Estimates, from a fitted model

Columns: ML-estimated thermal conductivity k [W/(cm K)]; ML-estimated melting point [K]
CaGeAs2 is 0.035 1176
Sm<sub>2</sub>Ti<sub>2</sub>S<sub>6.58</sub>Se<sub>0.42</sub> is 0.0078 1520
Er<sub>2</sub>HfS<sub>5</sub> is 0.015 1881
Ce<sub>0.95</sub>Sm<sub>0.05</sub>Zn<sub>0.8</sub>Sb<sub>2</sub> is 0.027 1515
Sc<sub>0.5</sub>Al<sub>0.5</sub>N is 0.15 2411
Er3Tl5O12 is 0.030 1713
Mo<sub>0.89</sub>Co<sub>0.11</sub>S<sub>2</sub> is 0.26 1457
Ca3GaP3 is 0.025 1589